At the ML-DFT-r2SCAN level, Cu5Au6Ga (space group P2/m) shows a plasma energy ħω_p of 7.55 eV.
At the ML-DFT-r2SCAN level, Zr₄MgCu₃ (space group P4/mmm, No. 123) shows a plasma energy ħω_p of 3.06 eV.
At the ML-r2SCAN, from the Fermi surface level, Hf₂CuSiRu₂ (space group C2/m, No. 12) shows a ⟨ħω_p⟩ of 3.26 eV.
At the ML-DFT-r2SCAN level, SrMgPt₂Zn (space group I4̄m2, No. 119) shows a plasma energy ħω_p of 5.06 eV.
According to ML-DFT-r2SCAN, Hf₂SrPt₂ (space group Pm, No. 6) has a plasma energy ħω_p of 2.67 eV.
According to ML-DFT-r2SCAN, ZrPd2Co (space group P4/mmm) has a plasma energy ħω_p of 3.17 eV.
At the ML-DFT-r2SCAN level, Ga₁₁Cu₁₄Rh₁₂Au₃ (space group Amm2, No. 38) shows a plasma energy ħω_p of 3.84 eV.
According to ML-DFT-r2SCAN, SrCoBN (space group P4/nmm, No. 129) has a plasma energy ħω_p of 2.81 eV.
According to ML-DFT-r2SCAN, SrPd₂ (space group Fd3̄m, No. 227) has a r2SCAN plasma frequency of 2.80 eV.
According to ML-r2SCAN+rVV10, BaSr₂Ga₂ (space group Cmc2₁, No. 36) has a plasma energy ħω_p of 1.82 eV.
At the ML-DFT-r2SCAN level, Pt₂As₃ (space group R3̄c, No. 167) shows a plasma energy ħω_p of 3.46 eV.
According to ML-DFT-r2SCAN, Ga₅Ag₆Sb₁₅Pd₂ (space group C2/m, No. 12) has a plasma energy ħω_p of 2.91 eV.